Learned estimates of DFT results for known or invented materials

| compound | functional | conduction band lineup (film measured from the substrate) [eV] |
|---|---|---|
| Pnma yttrium scandate (100)/Fm-3m sodium bromide (110) | ML-r²SCAN+rVV10 with HSE06 band edges | 1.4 |